# Properties predicted by machine learning for real and hypothetical materials (not calculations)

Q: What does ML-r²SCAN+rVV10 give for Li2HgGeTe4 (space group I-42m, tetragonal)?
A: The isotropic average of the lattice thermal conductivity tensor at 300 K without isotopic disorder (phonon Boltzmann equation, r2SCAN meta-GGA) is 1.51 W m⁻¹ K⁻¹.

Q: What does ML-r²SCAN+U give for Rb2VCl4F (space group P4/mmm) (at 300 K)?
A: The lattice thermal conductivity without isotope scattering is 0.93 W m⁻¹ K⁻¹.

Task: estimate the ML-r²SCAN+U result for MnSiO4 (space group Cmmm, orthorhombic) (absolute temperature 300 K).
Answer: lattice thermal conductivity without isotope scattering 60 W m⁻¹ K⁻¹

Q: What does ML-r²SCAN+U give for Mg4NiMn3O8 (space group C222) (at 300 K)?
A: The lattice thermal conductivity without isotope scattering is 13.6 W m⁻¹ K⁻¹.

Task: estimate the ML-r²SCAN+U result for ZrCaVF6 (space group P-31c, trigonal) (absolute temperature 300 K).
Answer: lattice thermal conductivity without isotope scattering 3.3 W m⁻¹ K⁻¹

Q: What does ML-DFT (r2SCAN) give for V2O5 (space group Pbam) (at 300 K)?
A: The lattice thermal conductivity without isotope scattering is 4.9 W m⁻¹ K⁻¹.

Q: What does ML-DFT (r2SCAN) give for LuTiO3 (space group R-3, rhombohedral) (temperature: 300)?
A: The isotropic average of the lattice thermal conductivity tensor at 300 K without isotopic disorder (phonon Boltzmann equation, r2SCAN meta-GGA) is 8.8 W m⁻¹ K⁻¹.

Task: estimate the ML-DFT (r2SCAN) result for Ba2NiO3 (space group Fddd, orthorhombic) (absolute temperature 300 K).
Answer: lattice thermal conductivity without isotope scattering 2.20 W m⁻¹ K⁻¹

Task: estimate the ML-r²SCAN+U result for MgZnSiO4 (space group Pmc21, orthorhombic) (absolute temperature 300 K).
Answer: lattice thermal conductivity without isotope scattering 9.1 W m⁻¹ K⁻¹

Task: estimate the ML-r²SCAN+U result for LiCs2CrF6 (space group Fm-3m, cubic) (absolute temperature 300 K).
Answer: lattice thermal conductivity without isotope scattering 1.70 W m⁻¹ K⁻¹

Q: What does ML-DFT (r2SCAN) give for La2PrNdHf4O14 (space group P23, cubic) (temperature: 300)?
A: The isotropic average of the lattice thermal conductivity tensor at 300 K without isotopic disorder (phonon Boltzmann equation, r2SCAN meta-GGA) is 1.67 W m⁻¹ K⁻¹.

Task: estimate the ML-r²SCAN+rVV10 result for ZrGe2N4 (space group C2) (temperature: 300).
Answer: isotropic average of the lattice thermal conductivity tensor at 300 K without isotopic disorder (phonon Boltzmann equation, r2SCAN meta-GGA) 17.5 W m⁻¹ K⁻¹